| crystal | theory | remark | static dielectric constant ε0 |
|---|---|---|---|
| amorphous Zn-B-Si-Al-O (cation ratio Zn:B:Si:Al = 46:22:22:10) | ML-r²SCAN | a learned potential made the glass | 7.9 |
| amorphous Al-doped CaO (18 cation % Al) | ML-r²SCAN | a learned potential made the glass | 12.8 |